Estimated by a model fitted to DFT

Within estimated r2SCAN+rVV10, the HfSi(110)/LiTl(100) interface is found to have a work of separation of 1.43 J/m². the Zr3O(0001)/ScAl3C3(0001) interface was studied in estimated r2SCAN+rVV10 (remark: this method failed a lab check: work of separation), where its work of separation equals 2 J/m². Immm Nb3B4(101) on P63/mmc Zr(10-10) was studied in estimated r2SCAN+rVV10, where its work of separation equals 5.29 J/m². Within estimated r2SCAN+rVV10, R-3m Sb(0001) on Pnma BeAl2O4(100) (remark: this method failed a lab check: work of separation) is found to have a work of separation of 0.51 J/m².